Estimated by a model fitted to DFT

- polar orthorhombic HfO2, +1 state of In in interstitial configuration: ML-r2SCAN activation energy for migration 1.63 eV
- TiO2 (space group I41/amd), As_O–V_O complex [+1], anatase: estimated r2SCAN activation energy for migration 2.22 eV
- rock-salt MgO, Na_Mg–V_Mg complex with charge -3: ML-HSE06 migration barrier 2.08 eV
- SiC, Cl_Si–V_Si pair in the +1 charge state, 3C: estimated r2SCAN rate-limiting migration barrier 5.33 eV
- La2O3 (space group P-3m1), Ag interstitial carrying total charge +2, hexagonal: ML-predicted r2SCAN migration barrier 0.81 eV
- CdTe (space group F-43m), vacancy-mediated carbon diffusion, zinc-blende, on Te's site, paired with a vacancy of Te, charge -2: surrogate r2SCAN migration barrier 1.83 eV
- Y3Al5O12 (space group Ia-3d), gallium migration by the interstitial mechanism, garnet, charge +3: surrogate r2SCAN migration barrier 0.84 eV
- rhombohedral LiTaO3, interstitially diffusing In, q = +3: ML-predicted r2SCAN migration energy 2.44 eV
- diamond, -2 state of Si_int: ML-r2SCAN hopping barrier for long-range diffusion 4.21 eV
- ZnTe, diffusing H interstitials [+1], zinc-blende: ML-r2SCAN energy barrier for diffusion (excluding formation) 0.51 eV
- ZrO2, Be in interstitial configuration, q = +2, tetragonal: estimated r2SCAN migration enthalpy 1.12 eV
- bixbyite Sc2O3, Li_Sc–V_Sc pair, q = -5: ML-estimated r2SCAN long-range migration barrier 1.89 eV
- SiGe, interstitially diffusing Fe, q = +3, ordered zinc-blende: estimated r2SCAN migration barrier 0.9 eV
- ZnSe (space group F-43m), diffusing Fe interstitials, q = +2, zinc-blende: ML-estimated r2SCAN migration barrier 0.56 eV
- Mo (space group Im-3m), Zn_Mo-V_Mo pair, bcc: ML-estimated r2SCAN migration enthalpy 1.53 eV
- InGaZnO4 (space group P2/m), Fe interstitial in the +1 charge state, ordered crystalline: ML-estimated r2SCAN hopping barrier for long-range diffusion 0.44 eV
- Si3N4 (space group P63/m), C interstitial in the -2 charge state, β-phase: ML-estimated HSE06 activation energy for migration 1.07 eV
- bulk 2H-WSe2, Si(i) with charge +2: estimated r2SCAN energy barrier for diffusion (excluding formation) 1.31 eV
- TiC, C-site O with an adjacent C vacancy, rock-salt: ML-estimated r2SCAN long-range migration barrier 3.59 eV
- Ga2O3, interstitially diffusing He in charge state 0, β-phase: estimated r2SCAN migration barrier 0.45 eV
- GeO2, interstitial Sb atoms in charge state +5, α-quartz: ML-estimated r2SCAN rate-limiting migration barrier 1.67 eV
- Ge (space group Fd-3m), Se_int, q = 0, diamond-cubic: ML-r2SCAN hopping barrier for long-range diffusion 1.2 eV
- InP (space group F-43m), H(i) in the -1 charge state, zinc-blende: ML-predicted r2SCAN long-range migration barrier 1.09 eV
- zinc-blende BAs, Hf on the B site paired with a B vacancy in the 0 charge state: estimated r2SCAN migration barrier 3.87 eV